Estimates from a network trained on simulations for known or invented materials.

formula; symmetry; functional; intensity of the strongest infrared line [km/mol]
K2Li6Ti2SO7; P21; ML-DFT (r2SCAN); 1594
RbBi(HPtO3)2; No. 36; ML-r²SCAN+U and HSE06; 2706
CuTiO3; Pmma; ML-PBEsol+U; 1538
PSeF; No. 11; ML-r²SCAN+rVV10 and r²SCAN; 321